Estimates, from a fitted model

Columns: ML-estimated maximum zone-centre phonon frequency [cm⁻¹]; ML-estimated volume per atom [Å³/atom]; ML-estimated Debye θ [kelvins]
Cs1.8Rb1.2Sb2I9 is 168 45.9 110
AgPGe₂ is 340 19.66 280
ScAs₃S₆ is 405 22.2 240
GeOCl2 is 845 25.1 170
GdV₃B₄O₁₂ is 1310 9.74 580
CoAgS₂ (No. 166) is 404 17.02 270
VAg(SbS₃)₂ is 410 21.8 200
N₂NiRb₂ is 1097 22.7 200